Surrogate-model predictions

Calculations on Ag on Hf's site next to N on O's site in monoclinic HfO2 (space group P21/c) with ML-predicted hybrid DFT (HSE06) (remark: shallow levels aren't counted) yield a transition level ε(+/0) measured from the VBM of 1.88 eV. With surrogate hybrid DFT (HSE06), we obtain for Hf incorporated on the B sublattice complexed with Zn incorporated on the B sublattice in hexagonal BN (remark: shallow levels aren't counted) a transition level ε(0/-) measured from the VBM of 4.74 eV. Calculations on Mn_i–Be_Ga in zinc-blende GaAs with surrogate hybrid DFT (HSE06) yield an Eb (positive means attraction) for (Be_Ga-Mn_i)′ from Be_Ga′ + Mn_i^× of 0.22 eV. With ML-estimated hybrid DFT (HSE06), we obtain for Sr_Si–Ge_Si in sinoite (Si2N2O) (remark: shallow levels aren't counted) a transition level ε(0/-) measured from the VBM of 1.99 eV. Calculations on S_Si–Al_Ge in zinc-blende Si0.5Ge0.5 (space group F-43m) (long-range-ordered alloy) with surrogate hybrid DFT (HSE06) (remark: shallow levels aren't counted) yield a transition level ε(0/-) measured from the VBM of 0.98 eV. Calculations on As on O's site next to B on Zr's site in HfZrO4 (space group Pc) (an ordered alloy) with ML-hybrid DFT (HSE06) yield an Eb (positive means attraction) for (As_O-B_Zr)^× from As_O^• + B_Zr′ of 2.33 eV. Calculations on S_Si–Fe_Si in diamond cubic Si (space group Fd-3m) with surrogate hybrid DFT (HSE06) (remark: shallow levels aren't counted) yield a transition level ε(2+/+) measured down from the CBM of 0.72 eV. Calculations on diffusion of the Ni_C-V_C complex in SiC (space group P6_3mc) (4H, q = -2) with ML-DFT (r2SCAN) yield a migration barrier of 3.93 eV. With ML-predicted hybrid DFT (HSE06), we obtain for Mn_i–Nb_Al in θ-Al2O3 (space group C2/m) (remark: shallow levels aren't counted) a transition level ε(+/0) measured from the VBM of 4.48 eV. With estimated hybrid DFT (HSE06), we obtain for C_La–B_La in hexagonal La2O3 (space group P-3m1) (remark: shallow levels aren't counted) a transition level ε(2+/+) measured from the VBM of 0.92 eV. With surrogate hybrid DFT (HSE06), we obtain for K_i–Br_O in α-quartz SiO2 (space group P3_221) (remark: shallow levels aren't counted) a transition level ε(0/2-) measured from the VBM of 7.45 eV. Calculations on Y on Ga's site next to a vacancy of Ga in wurtzite GaN (space group P63mc) with ML-hybrid DFT (HSE06) yield an Eb (positive means attraction) for (Y_Ga-V_Ga)^× from Y_Ga^× + V_Ga^× of 0.57 eV. Calculations on Be_i–C_S in 2H-MoS2 with ML-predicted hybrid DFT (HSE06) yield an Eb (positive means attraction) for (C_S-Be_i)^× from C_S′ + Be_i^• of 3.2 eV. Calculations on H_i–B_Zr in m-ZrO2 with ML-estimated hybrid DFT (HSE06) yield an Eb (positive means attraction) for (B_Zr-H_i)′′ from B_Zr′ + H_i′ of 1.07 eV. With ML-predicted hybrid DFT (HSE06), we obtain for C_i–C_Ge in diamond-cubic Ge an Eb (positive means attraction) for (C_Ge-C_i)^× from C_Ge^× + C_i^× of 1.49 eV. With surrogate DFT (r2SCAN), we obtain for diffusion of the Al_Si-V_Si complex in CoSi2 (space group Fm-3m) (fluorite-type) a migration barrier of 1.94 eV. With ML-hybrid DFT (HSE06), we obtain for Sr on Ge's site next to interstitial F in alpha-quartz GeO2 (space group P3121) an Eb (positive means attraction) for neutral pair from neutral constituents of 1.74 eV. With estimated hybrid DFT (HSE06), we obtain for vacancy-assisted diffusion of substitutional Br on As sites in zinc-blende AlAs (1- charge state) a migration barrier of 2.8 eV. Calculations on interstitial hafnium (Hf_i) diffusion in ordered In0.5Ga0.5As (space group P-4m2) (ordered zinc-blende, q = +4) with estimated hybrid DFT (HSE06) yield a migration barrier of 1.79 eV. With ML-estimated hybrid DFT (HSE06), we obtain for F_O–Ag_Ga in monoclinic Ga2O3 an Eb (positive means attraction) for (Ag_Ga-F_O)^•• from Ag_Ga^• + F_O^• of 0.16 eV. Calculations on Ni_i–In_P in zinc-blende InP with ML-hybrid DFT (HSE06) yield an Eb (positive means attraction) for Fermi level in the middle of the gap of 0.75 eV. Calculations on S on O's site next to interstitial Mn in rhombohedral LaAlO3 (space group R-3c) with estimated hybrid DFT (HSE06) (remark: shallow levels aren't counted) yield a transition level ε(7+/6+) measured from the VBM of 0.38 eV. Calculations on F on Te's site next to I on Te's site in zinc-blende CdTe (space group F-43m) with surrogate hybrid DFT (HSE06) yield an Eb (positive means attraction) for Fermi level at the valence band maximum of -0.02 eV. With surrogate hybrid DFT (HSE06), we obtain for P_Hf–Mn_Si in zircon-type HfSiO4 an Eb (positive means attraction) for (Mn_Si-P_Hf)^••• from Mn_Si^•• + P_Hf^• of 0.15 eV.